1. Ge with an a-Ga0.8Nd0.2O1.5 overlayer: ML-r2SCAN with hybrid band edges (remark: a learned potential made the glass; this method failed a lab check; 4f levels left out) electron barrier height 0.98 eV
2. tetragonal PdRb2H4 (P4_2/mnm): ML-r2SCAN+rVV10 bulk modulus 15.9 GPa
3. BAs (F-43m), interstitial H: an ML model of the study of a defect (r2SCAN+rVV10, against HSE06's band edges) (remark: further charges may be stable) defect formation energy at mid-gap under the most favorable growth conditions 3.01 eV
4. tetragonal Au6LiTe (I4/mmm): ML-PBEsol intrinsic resistivity at 300 K 18.6 μΩ cm
5. orthorhombic Cu2LaY3O8 (Amm2), pair of La_Y and Y_La antisite defects, charge: 0: ML-r2SCAN total energy change on exchanging the positions of two nearby atoms 0.00 eV
6. monoclinic CdMg5S6 (C2/m), fluorine substitutional on sulfur (F_S): ML-r2SCAN with HSE06 band edges (remark: further charges may be stable) trap level E_t − E_v (1+/0) 2.98 eV
7. cubic Al3InP4 (P-43m): ML-r2SCAN average linear thermal expansion coefficient at room temperature 3.9 10⁻⁶/K
8. orthorhombic ZrMg2Nd2SO10 (Cmm2): ML-HSE06 electronic dielectric constant 3.39
9. c-BN(110) covered by TiAl3: ML-r2SCAN interfacial energy 3.17 J/m2
10. rhombohedral SnAlNaP2(01-18) slab (R3m): ML-r2SCAN DFT-r2SCAN adsorption energy of atomic oxygen -0.73 eV
11. Be4Zn9Pd5PtAu3 (R3m): ML-r2SCAN bulk modulus 148 GPa
12. SrMg2WN4 (P3121): ML-r2SCAN bulk modulus 111 GPa
13. Mg4GdO(BO3)3 (Cm), neutral Mg vacancy, Mg-rich: ML-r2SCAN formation energy 8.93 eV
14. Sr4Sb2O (I4/mmm), neutral Sr vacancy, Sr-rich: ML-r2SCAN+rVV10 formation energy 3.69 eV
15. orthorhombic Au2O3(100)/hexagonal CdS(11-20): ML-r2SCAN+rVV10 with HSE06 band edges valence band discontinuity ΔE_v (positive if higher in the film) -0.23 eV
16. bilayer NbFeS4: ML-r2SCAN+rVV10 (remark: this method failed a lab check) work of adhesion (W_ad) 0.353 J/m2
17. triclinic Re3Se4F (P-1): ML-r2SCAN+U E_form -0.75 eV per atom
18. In0.375Al0.0625Ga0.5625As/In0.5625Al0.4375As on AlAs0.5Sb0.5(001): ML-HSE06 + spin-orbit coupling (remark: this method failed a lab check) conduction band discontinuity ΔE_c (positive if higher in the second layer) 0.35 eV
19. trigonal Sc3Li2RbO6 (P-3m1): ML-r2SCAN hole mass 1.88 m_e
20. ZrSi3 gate on a-HfO2, interfacial oxygen 4.5 nm⁻²: ML-r2SCAN (remark: a learned potential made the glass; this method failed a lab check) metal gate effective work function 3.79 eV
21. Er2CuS (Cmcm): ML-HSE06 (remark: 4f levels left out) estimated band gap E_g 0.00 eV
22. hexagonal Hf2TiAuN2 (P6_3/mmc), neutral vacant nitrogen site (Va_N), in the nitrogen-rich limit: ML-LDA formation energy 4.18 eV
23. monoclinic V2MnMg5O8 (Pm): ML-r2SCAN+U hole mass 7.7 m_e
24. monoclinic ReHfCsN4 (P2_1/c): ML-HSE06 estimated band gap E_g 2.93 eV